Q: What does ML-r²SCAN+rVV10 give for orthorhombic AgAs2Mn5 in Amm2, No. 38?
A: The energy of formation is -0.22 eV per atom.

Task: estimate the ML-r²SCAN+rVV10 result for triclinic H36N20NiSe8 in P-1, No. 2.
Answer: mean electron mass 3.3 electron masses

Q: What does ML-r²SCAN+rVV10 give for a-Nb0.85Mg0.15O1.74N0.356 (remark: a learned potential made the glass)?
A: The Young's modulus is 97 GPa.

Task: estimate the ML-r²SCAN+rVV10 with HSE06 band edges result for 1L-MoSSe (Se side down) in contact with Ru(0001) (remark: this method failed a lab check).
Answer: electron barrier 0.93 eV

Task: estimate the ML-r2SCAN result for a (301)-oriented surface of tetragonal O6RuTi2 in I4_1/amd, No. 141.
Answer: work function 5.67 eV

Q: What does ML-r2SCAN give for the (100) surface of Sr2CdRuO6 in C2/m?
A: The surface energy is 0.88 J/m².

Task: estimate the ML-r²SCAN+U result for the (10-1) surface of NiMo2O4 in P21/c.
Answer: ionization potential 4.46 eV

Q: What does ML-r2SCAN give for AuZnGe in R3?
A: The energy of formation is -0.02 eV per atom.